Surrogate-model predictions

corundum aluminum(III) oxide, Sn interstitial migration, doubly positive by ML-predicted r²SCAN => migration barrier 2.47 eV
4H-carborundum, N interstitial migration, triply negative by ML-HSE => migration barrier 2.64 eV